Estimated by a model fitted to DFT

Task: estimate the surrogate HSE06 hybrid DFT result for the Li–vacancy complex (Li_Hf–V_O) in monoclinic HfO2 in P21/c, monoclinic (remark: shallow levels aren't counted).
Answer: transition level ε(2-/3-) measured down from the CBM 0.43 eV

Task: estimate the ML-estimated HSE06 hybrid DFT result for the Sn–O complex (Sn_Zr–O_i) in baddeleyite (O2Zr) (remark: shallow levels aren't counted).
Answer: transition level ε(2-/4-) measured down from the CBM 0.88 eV

Q: What does ML-predicted HSE06 hybrid DFT give for Cl on Ge's site next to Te on Ge's site in diamond-cubic Ge in Fd-3m (remark: shallow levels aren't counted)?
A: The transition level ε(0/-) measured down from the CBM is 0 eV.

Q: What does estimated HSE06 hybrid DFT give for interstitial Mn next to interstitial Si in diamond cubic Si in Fd-3m (remark: shallow levels aren't counted)?
A: The transition level ε(0/-) measured down from the CBM is 0.01 eV.

Q: What does ML-HSE06 hybrid DFT give for Sb on La's site next to interstitial Na in hexagonal La2O3 in P-3m1 (remark: shallow levels aren't counted)?
A: The transition level ε(3+/+) measured down from the CBM is 2.47 eV.

Task: estimate the estimated HSE06 hybrid DFT result for the Cd–Ge complex (Cd_Si–Ge_Si) in alpha-quartz O2Si (remark: shallow levels aren't counted).
Answer: donor ionization energy (+/0) 7.19 eV

Task: estimate the estimated HSE06 hybrid DFT result for the La–Sc complex (La_Mg–Sc_Mg) in rock-salt MgO (remark: shallow levels aren't counted).
Answer: transition level ε(2+/+) measured down from the CBM 0.86 eV